Rough figures, taken from calculations and perturbed at random.

Next is the WSTe/Mo0.25W0.75Se2 vdW heterojunction (remark: this method failed a lab check: barrier for holes), where approximate r²SCAN+rVV10 with HSE06 band edges puts the valence band step from WSTe to Mo0.25W0.75Se2 at about -0.3 eV.
We consider the WSe2/PbI2 vdW heterojunction (remark: this method failed a lab check: barrier for holes), for which the approximate r²SCAN+rVV10 with HSE06 band edges valence band step from WSe2 to PbI2 is about -1.7 eV.
Modelling the LaOCl/GeI2 vdW heterojunction (remark: this method failed a lab check: barrier for holes) with approximate r²SCAN+rVV10 with HSE06 band edges, one finds that the valence band step from LaOCl to GeI2 is about 1.64 eV.
The approximate r²SCAN+rVV10 with HSE06 band edges valence band step from BiBrTe to SnS2 for the BiBrTe/SnS2 vdW heterojunction (remark: this method failed a lab check: barrier for holes) is about -1.29 eV.
In the case of the SnS/BiClTe vdW heterojunction (remark: this method failed a lab check: barrier for holes), the valence band step from SnS to BiClTe from approximate r²SCAN+rVV10 with HSE06 band edges is -0.62 eV.
Applied to the arsenene/SnSe vdW heterojunction (remark: this method failed a lab check: barrier for holes), approximate r²SCAN+rVV10 with HSE06 band edges gives the valence band step from arsenene to SnSe as about 1.10 eV.
For the valence band step from WSeS to WSeTe of the WSeS/WSeTe vdW heterojunction (remark: this method failed a lab check: barrier for holes), approximate r²SCAN+rVV10 with HSE06 band edges yields about 0.91 eV.
The value we adopt for the approximate r²SCAN+rVV10 with HSE06 band edges valence band step from PtSeTe to MoSeTe of the PtSeTe/MoSeTe vdW heterojunction (remark: this method failed a lab check: barrier for holes) is 0.12 eV.
The approximate r²SCAN+rVV10 with HSE06 band edges functional places the valence band step from LaOBr to BiI3 for the LaOBr/BiI3 vdW heterojunction (remark: this method failed a lab check: barrier for holes) at 0.9 eV.
[approximate r²SCAN+rVV10 with HSE06 band edges] The valence band step from BiOCl to ScOBr for the BiOCl/ScOBr vdW heterojunction (remark: this method failed a lab check: barrier for holes) is 0.18 eV.
Modelling the TeO2/SnS2 vdW heterojunction (remark: this method failed a lab check: barrier for holes) with approximate r²SCAN+rVV10 with HSE06 band edges, one finds that the valence band step from TeO2 to SnS2 is -0.88 eV.
The table lists the approximate r²SCAN+rVV10 with HSE06 band edges valence band step from SnS2 to MoTe2 for the SnS2/MoTe2 vdW heterojunction (remark: unreliable, as it has next to no gap; this method failed a lab check: barrier for holes) as 2.10 eV.
